Output of a DFT surrogate (not calculations)

Compound, Space group, Method, Cohesion energy [eV/atom]
RbNa₂Pd₃As₂, R-3m, ML-r²SCAN, 3.10